Estimated by a model fitted to DFT

When a Ge–Pd defect pair (GeSi–PdSi) in 4H-SiC [No. 186] is calculated with estimated DFT-HSE06, the pair binding energy for Fermi energy at the conduction band edge (isolated defects minus complex) is -0.11 eV.

When an Ag–Ga defect pair (AgTi–GaTi) in rutile TiO2 [No. 136] is calculated with surrogate DFT-HSE06 (remark: shallow levels aren't counted), the (0/1-) level relative to the valence band maximum is 0.47 eV.

When an As–Cr defect pair (As_{i}–Cr_{i}) in ZB GaAs is calculated with ML-predicted DFT-HSE06 (remark: shallow levels aren't counted), the (0/1-) level relative to the valence band maximum is 1.22 eV.

When Ag on C's site next to interstitial H in C [Fd-3m] is calculated with ML-estimated DFT-HSE06, the pair binding energy for Fermi energy at the conduction band edge (isolated defects minus complex) is 0.58 eV.

When a C–Ga defect pair (C_{i}–Ga_{i}) in beta-Ga2O3 is calculated with surrogate DFT-HSE06 (remark: shallow levels aren't counted), the (4+/3+) level relative to the valence band maximum is 1.75 eV.

When a Cl–F defect pair (Cl_{O}–F_{i}) in bixbyite In2O3 [No. 206] is calculated with ML-estimated DFT-HSE06 (remark: shallow levels aren't counted), the (1+/0) level relative to the valence band maximum is 0.5 eV.

When I on O's site next to a vacancy of Si in α-quartz SiO2 [P3221] is calculated with estimated DFT-HSE06 (remark: shallow levels aren't counted), the (2+/1+) level relative to the valence band maximum is 1.79 eV.

We ran ML-estimated DFT-HSE06 on F on O's site next to In on Hf's site in HfZrO4 [Pc] (an ordered alloy) and found that its pair binding energy for (F_{O}–In_{Hf})′′ from F_{O}′ + In_{Hf}′ (isolated defects minus complex) is 0.7 eV.